Neural-network predictions for known or invented materials

At the ML-DD-RSH-CAM with spin-orbit coupling level, K2SrNpS4 (space group P2/m) shows an estimated band gap of 3.2 eV.
According to ML-HSE, CaLa3N4 (calcium lanthanum nitride) (space group Pm-3m) has an estimated band gap of 0.0 eV.
At the ML-HSE level, Ni3InTe (nickel indium telluride) (space group Pmc2_1) shows an estimated band gap of 0.0 eV.
At the ML-HSE level, Ga4Ca2BaGe2S13 (space group Fd-3m) shows an estimated band gap of 2.1 eV.